{"formula": "W7Ta", "sg": "Im-3m", "xc": "ML-revTPSS", "estimated band gap Eg [eV]": 0.00}
{"formula": "non-crystalline Ge₀.₁₈As₀.₃₆Se₀.₂₂S₀.₂₄", "xc": "ML-r2SCAN", "remark": "a learned potential made the glass", "DC dielectric constant": 10.2}
{"formula": "IrO₂/CdS (101̄0) Schottky contact", "xc": "ML-r²SCAN with HSE06 band edges", "remark": "this method failed a lab check", "ΦBn [eV]": 0.68}
{"formula": "cotunnite-type Cl₂Eu", "xc": "ML-r²SCAN+rVV10", "estimated band gap Eg [eV]": 1.22}
{"formula": "interface between CoAl (110) and ThO₂ (111)", "xc": "ML-r²SCAN+rVV10 with HSE06 band edges", "ΦBn [eV]": 2.44}
{"formula": "(1 0 0) NbRu₂Zn surface", "sg": "Fm3̄m", "xc": "ML-r2SCAN", "work function φ [eV]": 4.07}
{"formula": "hexagonal Ru (101̄0) on top of cubic SiGe (110)", "xc": "ML-r²SCAN+rVV10", "remark": "this method failed a lab check", "work of interfacial separation [J/m²]": 4.15}
{"formula": "PbS₃Th", "sg": "Pnma", "xc": "an ML model of an optimally tuned hybrid with spin-orbit coupling", "estimated band gap Eg [eV]": 2.45}